Properties predicted by machine learning for real and hypothetical materials (not calculations):

monolayer MoSSe (Se side down) contacted by Pb(100) was studied in ML-r²SCAN+rVV10 with HSE06 band edges (remark: this method failed a lab check), where its barrier height Φ_Bn equals 0.64 eV.

monolayer MoSSe (S side down) on Al(100) was studied in ML-r²SCAN+rVV10 with HSE06 band edges (remark: this method failed a lab check), where its barrier height Φ_Bn equals 0.39 eV.

Within ML-r²SCAN+rVV10 with HSE06 band edges, monolayer WS2 on Nb2CS2 (remark: this method failed a lab check) is found to have a barrier height Φ_Bn of 1.76 eV.

Within ML-r²SCAN+rVV10 with HSE06 band edges, monolayer InSe on Sc(0001) (remark: this method failed a lab check) is found to have a barrier height Φ_Bn of 0.91 eV.

Within ML-r²SCAN+rVV10 with HSE06 band edges, monolayer PtSe2 on Ag(111) (remark: this method failed a lab check) is found to have a barrier height Φ_Bn of 0.73 eV.

Within ML-r²SCAN+rVV10 with HSE06 band edges, monolayer Sb2Te3 contacted by Nb(110) (remark: this method failed a lab check) is found to have a barrier height Φ_Bn of -0.17 eV.

monolayer ZrSe2 contacted by 1T-TaSe2 was studied in ML-r²SCAN+rVV10 with HSE06 band edges (remark: this method failed a lab check), where its barrier height Φ_Bn equals 0.26 eV.

monolayer GaSe contacted by TaC(100) was studied in ML-r²SCAN+rVV10 with HSE06 band edges (remark: this method failed a lab check), where its barrier height Φ_Bn equals 0.38 eV.

monolayer ZrNCl contacted by NiSi2(111) was studied in ML-r²SCAN+rVV10 with HSE06 band edges (remark: this method failed a lab check), where its barrier height Φ_Bn equals 0.25 eV.

monolayer SnSe2 contacted by Pt(110) was studied in ML-r²SCAN+rVV10 with HSE06 band edges (remark: this method failed a lab check), where its barrier height Φ_Bn equals 0.12 eV.

monolayer Bi2Se3 contacted by Al(100) was studied in ML-r²SCAN+rVV10 with HSE06 band edges (remark: this method failed a lab check), where its barrier height Φ_Bn equals -0.80 eV.

monolayer GeSe contacted by Mo(110) was studied in ML-r²SCAN+rVV10 with HSE06 band edges (remark: this method failed a lab check), where its barrier height Φ_Bn equals 0.96 eV.

Within ML-r²SCAN+rVV10 with HSE06 band edges, monolayer Sb2Te3 contacted by Cu3Au(111) (remark: this method failed a lab check) is found to have a barrier height Φ_Bn of -0.26 eV.

monolayer SnSe contacted by W(110) was studied in ML-r²SCAN+rVV10 with HSE06 band edges (remark: this method failed a lab check), where its barrier height Φ_Bn equals 0.74 eV.

Within ML-r²SCAN+rVV10 with HSE06 band edges, monolayer α-In2Se3 (octahedral In down) on Au(111) (remark: this method failed a lab check) is found to have a barrier height Φ_Bn of -0.43 eV.

monolayer MoSSe (S side down) contacted by Mg(0001) was studied in ML-r²SCAN+rVV10 with HSE06 band edges (remark: this method failed a lab check), where its barrier height Φ_Bn equals 0.30 eV.

Within ML-r²SCAN+rVV10 with HSE06 band edges, monolayer MoSe2 contacted by In(001) (remark: this method failed a lab check) is found to have a barrier height Φ_Bn of 0.53 eV.

Within ML-r²SCAN+rVV10 with HSE06 band edges, monolayer PbI2 contacted by Ag(111) (remark: this method failed a lab check) is found to have a barrier height Φ_Bn of -0.25 eV.

monolayer PdS2 contacted by ZrN(100) was studied in ML-r²SCAN+rVV10 with HSE06 band edges (remark: this method failed a lab check), where its barrier height Φ_Bn equals 0.86 eV.

monolayer BiOI contacted by VS2 was studied in ML-r²SCAN+rVV10 with HSE06 band edges (remark: this method failed a lab check), where its barrier height Φ_Bn equals 0.79 eV.

monolayer WSSe (S side down) contacted by Al(110) was studied in ML-r²SCAN+rVV10 with HSE06 band edges (remark: this method failed a lab check), where its barrier height Φ_Bn equals 0.31 eV.

monolayer BiOBr contacted by As(01-12) was studied in ML-r²SCAN+rVV10 with HSE06 band edges (remark: this method failed a lab check), where its barrier height Φ_Bn equals -0.21 eV.

Within ML-r²SCAN+rVV10 with HSE06 band edges, monolayer WSi2N4 contacted by Ca2N (remark: this method failed a lab check) is found to have a barrier height Φ_Bn of 0.20 eV.

Within ML-r²SCAN+rVV10 with HSE06 band edges, monolayer GeS on Ru(11-20) (remark: this method failed a lab check) is found to have a barrier height Φ_Bn of 0.91 eV.